Approximate values from a learned model for known or invented materials (not first-principles results)

formula, space group, case, functional, remark, result
orthorhombic NbBiO₄, "Pnna, orthorhombic", Zr substitutional on Nb (Zr_Nb), "an ML model of the study of a defect (r²SCAN, against HSE06's band edges)", further charges may be stable, "defect's formation energy in mid-gap, under the growth that favours it -0.23 eV"
triclinic WTaCuO₇, "P1, triclinic", "native W interstitial (Wᵢ), defect formation energy minimized over growth conditions", ML-r²SCAN with HSE06 band edges, further charges may be stable, formation energy with Fermi level in mid gap 0.67 eV